AlAs0.25Sb0.75/Al0.5Ga0.5Sb heterostructure, (110) orientation, at the in-plane lattice constant of GaSb by ML-HSE06 with spin–orbit coupling (remark: this method failed a lab check) -> electron barrier from the first layer into the second 0.01 eV
In0.8125Al0.1875As0.1875P0.8125/AlAs0.125Sb0.875 heterostructure, (001) orientation, at the in-plane lattice constant of InAs by ML-HSE06 with spin–orbit coupling (remark: this method failed a lab check) -> electron barrier from the first layer into the second 0.78 eV
Al0.9375Ga0.0625Sb/InP heterostructure, (001) orientation, at the in-plane lattice constant of InP by ML-HSE06 with spin–orbit coupling (remark: this method failed a lab check) -> electron barrier from the first layer into the second -0.57 eV
ZnSe/In0.4375Al0.5Ga0.0625As0.75P0.25 heterostructure, (001) orientation, at the in-plane lattice constant of GaAs by ML-HSE06 with spin–orbit coupling (remark: this method failed a lab check) -> electron barrier from the first layer into the second 0.14 eV